Predictions of a model fitted to DFT for materials that may not exist (not calculations).

When Ba₃SnO(111) deposited on ThNi₂(101̄1) is calculated with ML-r2SCAN+rVV10, the contact potential is -0.61 eV.

When Cu₃Al(001) deposited on LaCu₂(101̄1) is calculated with ML-r2SCAN+rVV10, the contact potential is 1.63 eV.

When tetragonal YSi₂(001) deposited on Pd₃S(001) is calculated with ML-r2SCAN+rVV10, the contact potential is -0.13 eV.

When HoMg(110) deposited on TiC(100) is calculated with ML-r2SCAN+rVV10, the contact potential is -0.84 eV.

When Fm-3m Co2MnGa(110) on P63/mmc Mg(0001) is calculated with ML-r2SCAN+rVV10, the contact potential is 0.93 eV.

When HfH₂(101) deposited on TiSi(001) is calculated with ML-r2SCAN+rVV10, the contact potential is -0.17 eV.

We ran ML-r2SCAN+rVV10 on Zr(101̄0) deposited on MoP(0001) and found that its contact potential is -0.74 eV.

When Ta₂C(011̄1) deposited on ScGe₂(010) is calculated with ML-r2SCAN+rVV10, the contact potential is -0.65 eV.